Recall: the ML-estimated volume per atom of MgGd12C18H4 is 14.50 Å³.
Recall: the ML-estimated volume per atom of Nd2Nb2NiRh2O12 is 11.87 Å³.